# Values estimated by a neural network for real and hypothetical materials (not first-principles results)

Within ML-r2SCAN, a dilute Al solute in Ti (space group P6/mmm) is found to have a ΔH<sub>sol</sub> (elemental solute reference) of -0.9 eV.
A dilute Cu solute in Pd (space group Fm-3m) was studied in ML-r2SCAN, where its ΔH<sub>sol</sub> (elemental solute reference) equals -0.2 eV.
A dilute Ta solute in Mn (space group R-3m) was studied in ML-r2SCAN+rVV10, where its ΔH<sub>sol</sub> (elemental solute reference) equals 0.1 eV.
A dilute Ni impurity in β-Co was studied in ML-r2SCAN, where its ΔH<sub>sol</sub> (elemental solute reference) equals 0.1 eV.
Within ML-r2SCAN+rVV10, a dilute Cu impurity in Sb (space group R-3m) is found to have a ΔH<sub>sol</sub> (elemental solute reference) of 1.1 eV.
Within ML-r2SCAN, a dilute Hf impurity in Ag (space group Im-3m) is found to have a ΔH<sub>sol</sub> (elemental solute reference) of 0.7 eV.
A dilute Si impurity in Se (space group P6<sub>3</sub>/mmc) was studied in ML-r2SCAN+rVV10, where its ΔH<sub>sol</sub> (elemental solute reference) equals -0.3 eV.
A dilute Sr impurity in Sn (space group R-3m) was studied in ML-r2SCAN+rVV10, where its ΔH<sub>sol</sub> (elemental solute reference) equals -0.7 eV.
A dilute Mg impurity in face-centered cubic Ni was studied in ML-r2SCAN, where its ΔH<sub>sol</sub> (elemental solute reference) equals 0.0 eV.
A dilute Mg impurity in bcc W was studied in ML-r2SCAN, where its ΔH<sub>sol</sub> (elemental solute reference) equals 1.3 eV.
Within ML-r2SCAN, a dilute Sc solute in Nb (space group Im-3m) is found to have a ΔH<sub>sol</sub> (elemental solute reference) of 0.6 eV.
A dilute Se impurity in body-centered cubic Ta was studied in ML-r2SCAN, where its ΔH<sub>sol</sub> (elemental solute reference) equals 0.1 eV.